Neural-network predictions.

We ran ML-r2SCAN with spin–orbit coupling on CdS2O3·2H2O (space group P2_1/c, #14) and found that its valence-band spin splitting is 0.00 meV.

When KLi3Si2Bi2O12 (space group P-1, #2) is calculated with ML-r2SCAN with spin–orbit coupling, the valence-band spin splitting is 0.00 meV.

We ran ML-r2SCAN with spin–orbit coupling on RbSbF6 (space group R-3m, #166) and found that its valence-band spin splitting is 0.00 meV.

When C18H20N2O6S2 (space group C2) is calculated with ML-r2SCAN with spin–orbit coupling, the valence-band spin splitting is 0.02 meV.

We ran ML-r2SCAN with spin–orbit coupling on GePd2O6 (space group C2/c) and found that its valence-band spin splitting is 0.00 meV.

We ran ML-r2SCAN with spin–orbit coupling on C20H32Ag2As6O6P2 (space group P-1) and found that its valence-band spin splitting is 0.00 meV.

We ran ML-r2SCAN with spin–orbit coupling on LiYSrTe3 (space group P2_1/m, #11) and found that its valence-band spin splitting is 0.00 meV.

When Pb5Ag2Cs4I8Br8 (space group C2/m, #12) is calculated with ML-r2SCAN with spin–orbit coupling, the valence-band spin splitting is 0.00 meV.

We ran ML-r2SCAN with spin–orbit coupling on SnHfO4 (space group Cmmm, #65) and found that its valence-band spin splitting is 0.00 meV.

We ran ML-r2SCAN with spin–orbit coupling on CdLiRbSe2 (space group I-4m2, #119) and found that its valence-band spin splitting is 0.03 meV.

When AgYCaSe3 (space group Cmcm, #63) is calculated with ML-r2SCAN with spin–orbit coupling, the valence-band spin splitting is 0.00 meV.

We ran ML-r2SCAN with spin–orbit coupling on Cd2Bi2H7RuNCl7 (space group P-1, #2) and found that its valence-band spin splitting is 0.00 meV.

We ran ML-r2SCAN with spin–orbit coupling on Zn6Be3LaP9 (space group R32, #155) and found that its valence-band spin splitting is 0.07 meV.

We ran ML-r2SCAN with spin–orbit coupling on AlHg2AgS4 (space group I-4, #82) and found that its valence-band spin splitting is 9.80 meV.

We ran ML-r2SCAN with spin–orbit coupling on CsV3O12Pt2 (space group P6_3, #173) and found that its valence-band spin splitting is 8.91 meV.

We ran ML-r2SCAN with spin–orbit coupling on Rb2NaAsO4 (space group C2/m) and found that its valence-band spin splitting is 0.00 meV.

When Li5Br4Cl (space group Pccm, #49) is calculated with ML-r2SCAN with spin–orbit coupling, the valence-band spin splitting is 0.00 meV.

We ran ML-r2SCAN with spin–orbit coupling on AcNaFr2Cl6 (space group Fm-3m, #225) and found that its valence-band spin splitting is 0.00 meV.

We ran ML-r2SCAN with spin–orbit coupling on Ba15As2P5N3 (space group I-4) and found that its valence-band spin splitting is 0.00 meV.

We ran ML-r2SCAN with spin–orbit coupling on Nb3NiF18 (space group R-3, #148) and found that its valence-band spin splitting is 0.00 meV.

When Ru2CaNa2O6 (space group C2/m, #12) is calculated with ML-r2SCAN with spin–orbit coupling, the valence-band spin splitting is 0.00 meV.

We ran ML-r2SCAN with spin–orbit coupling on Dy7As3H14NO3 (space group P2_12_12_1, #19) and found that its valence-band spin splitting is 3.09 meV.

We ran ML-r2SCAN with spin–orbit coupling on TaGdCa4GeO10 (space group P-1, #2) and found that its valence-band spin splitting is 0.00 meV.

We ran ML-r2SCAN with spin–orbit coupling on C10H18N4O2 (space group P2_12_12, #18) and found that its valence-band spin splitting is 0.01 meV.